All values below are estimates from a machine-learned model of what the named method would give, not calculations or measurements. Some random noise has been added.

In this work, the interface segregation energy (lowest-energy interface site minus semiconductor bulk site) for the RhSi/Ge(100) heterointerface hosting one beryllium atom in place of a host Ge atom (remark: an idealized interface) at the ML-estimated DFT-r2SCAN level is -0.8 eV.
According to ML-estimated DFT-r2SCAN, the dopant segregation energy for substitutional phosphorus on the Ge site located at the Ge(100)/Yb3Si5 (AlB2 type with ordered vacancies) boundary (remark: an idealized interface) equals -0.9 eV.
We report the ML-estimated DFT-r2SCAN interface segregation energy for the fluorine interstitial at the interface of Zn on Si(111) (remark: an idealized interface) as about -0.90 eV.
Method: ML-estimated DFT-r2SCAN; property: interface segregation energy (referenced to the dopant inside the semiconductor, negative if the best interface site attracts it); structure: sulfur at an interstitial site at an interface site in the Mg2La (relaxed from COD 2206344)/Si(111) stack (remark: an idealized interface); value: -3.3 eV.
As for an extra lithium atom between lattice sites at the junction of HfSn (relaxed from COD 2310242) and SiGe(110) (remark: an idealized interface), the segregation energy (best interface site versus semiconductor bulk, negative values favour pile-up) with ML-estimated DFT-r2SCAN comes out at -0.5 eV.
The ML-estimated DFT-r2SCAN prediction for the segregation energy per atom (most stable interface position minus a position inside the semiconductor) of the Cu_i defect placed at the RhSi (FeSi type)-on-Si(110) interface (remark: an idealized interface) is -1.59 eV.
Property: dopant segregation energy (best interface site relative to the semiconductor interior, negative if the interface is preferred); system: a single boron atom replacing Si at the SiGe(100) face beneath a layer of ScGe (remark: an idealized interface); ML-estimated DFT-r2SCAN value: about -0.58 eV.
Evaluating the interface segregation energy (lowest-energy interface site minus semiconductor bulk site) for substitutional nitrogen where amorphous Si0.9Ge0.1O2 meets Si(100) (remark: an idealized interface; a learned potential made the glass) with ML-estimated DFT-r2SCAN gives about -2.2 eV.
In this work, the bulk-to-interface segregation energy for the Y/SiGe(100) interface with the vanadium interstitial (remark: an idealized interface) at the ML-estimated DFT-r2SCAN level is -2.2 eV.
[ML-estimated DFT-r2SCAN] The segregation energy (dopant energy at the best interface site minus that inside the semiconductor) for the bismuth-on-Ge substitution at the Ge(110) face beneath a layer of TaSi2 (remark: an idealized interface) is about -1.26 eV.
The entry for one ruthenium atom in an interstitial position at the plane of contact between ScNiSi and Si(100) (remark: an idealized interface) records the ML-estimated DFT-r2SCAN interface segregation energy (referenced to the dopant inside the semiconductor, negative if the best interface site attracts it) as about -2.1 eV.
Here the minimum segregation energy (interface minus semiconductor interior, at the most favourable site) for a single carbon interstitial at the Si(100) face beneath a layer of Pd (remark: an idealized interface) is given by ML-estimated DFT-r2SCAN as -2.8 eV.
Modelling tellurium occupying one Si site placed at the RhO2 (relaxed from COD 1538934)-on-Si(110) interface (remark: an idealized interface) with ML-estimated DFT-r2SCAN, one finds that the interfacial segregation energy is -3.5 eV.
Next is an interface between Mo3Ge and Si(111) containing substitutional magnesium on the Si site (remark: an idealized interface), where ML-estimated DFT-r2SCAN puts the solute segregation energy (energy with the dopant at its preferred interface site less that with it in the semiconductor) at -3.25 eV.
ML-estimated DFT-r2SCAN puts the interface segregation energy (referenced to the dopant inside the semiconductor, negative if the best interface site attracts it) for one carbon atom in an interstitial position at the Bi (arsenic type)/SiGe(100) interface (remark: an idealized interface) at -1.11 eV.
For one zirconium atom in an interstitial position at an interface site in the Ir2Si/Ge(110) stack (remark: an idealized interface), ML-estimated DFT-r2SCAN gives the segregation energy as about -3.48 eV.
With exchange and correlation described by ML-estimated DFT-r2SCAN, the segregation energy per atom (most stable interface position minus a position inside the semiconductor) for the Li/Si(100) heterointerface hosting one platinum atom in an interstitial position (remark: an idealized interface) is about -2.2 eV.
